Estimates for ideal, clean interfaces

Q: What does ML-r²SCAN+rVV10 give for SiSe₂(110) (Ibam) with a Ti₅Se₄(100) (I4/m) overlayer (remark: this method failed a lab check: work of separation)?
A: The interfacial work of separation is 0.31 J/m2.

Q: What does ML-r²SCAN+rVV10 give for BaS₃(001) (P-42₁m) with a K₂SnCl₆(100) (Fm-3m) overlayer?
A: The interfacial work of separation is 0.29 J/m2.

Q: What does ML-r²SCAN+rVV10 give for Ta(110) on CaWO4(112) (scheelite structure) (remark: this method failed a lab check: a work of adhesion's change between two substrates)?
A: The interfacial work of separation is 1.8 J/m2.

Q: What does ML-r²SCAN+rVV10 give for AlF₃(10-14) (R-3c) with a CsBr(110) (Pm-3m) overlayer?
A: The interfacial work of separation is 0.49 J/m2.

Q: What does ML-r²SCAN+rVV10 give for P6/mmm HfB2(11-20) on Fm-3m BaO(100) (remark: this method failed a lab check: work of separation)?
A: The interfacial work of separation is 1.74 J/m2.

Q: What does ML-r²SCAN+rVV10 give for Pna21 ZnCl2(100) on P-62m CaAgAs(0001)?
A: The interfacial work of separation is 0.98 J/m2.

Q: What does ML-r²SCAN+rVV10 give for YPO₄(100) (I4₁/amd) with a MgMoN₂(10-10) (P6₃/mmc) overlayer?
A: The interfacial work of separation is 0.86 J/m2.

Task: estimate the ML-r²SCAN+rVV10 result for LaOCl(001) (P4/nmm) with a La₂BiO₂(101) (I4/mmm) overlayer (remark: this method failed a lab check: work of separation).
Answer: interfacial work of separation 0.45 J/m2

Task: estimate the ML-r²SCAN+rVV10 result for CdS(110) (F-43m) with a CuAlS₂(110) (I-42d) overlayer.
Answer: interfacial work of separation 0.52 J/m2

Task: estimate the ML-r²SCAN+rVV10 result for P4/mbm Hf3Si2(100) on Pm-3m NdZn(110).
Answer: interfacial work of separation 2.74 J/m2

Task: estimate the ML-r²SCAN+rVV10 result for TbMg(100) (Pm-3m) with a Na(100) (Im-3m) overlayer.
Answer: interfacial work of separation 0.88 J/m2

Task: estimate the ML-r²SCAN+rVV10 result for R-3c Ti2O3(0001) on Pnma BaI2(001) (remark: this method failed a lab check: work of separation).
Answer: interfacial work of separation 0.89 J/m2

Task: estimate the ML-r²SCAN+rVV10 result for I41/amd Sn(101) on Cmcm TlI(010) (remark: this method failed a lab check: work of separation).
Answer: interfacial work of separation 0.4 J/m2

Task: estimate the ML-r²SCAN+rVV10 result for LaGaO₃(001) (Pnma) with a Co₂FeSi(110) (Fm-3m) overlayer (remark: this method failed a lab check: work of separation).
Answer: interfacial work of separation 1.79 J/m2

Task: estimate the ML-r²SCAN+rVV10 result for F-43m YNiBi(110) on Pnnm RuSb2(110).
Answer: interfacial work of separation 1.7 J/m2

Q: What does ML-r²SCAN+rVV10 give for PbTi₃O₇(001) (P2₁/m) with a ZnS(0001)A (P6₃mc) [4H polytype] overlayer?
A: The interfacial work of separation is 0.98 J/m2.